Q: What does ML-r2SCAN give for the (210) surface of HgSe (P1)?
A: The E_ads(O) from r2SCAN is 2.15 eV.

Q: What does ML-r²SCAN+rVV10 give for a stack of two CaCl2O4 monolayers (remark: this method failed a lab check)?
A: The work of separation is 0.309 J/m2.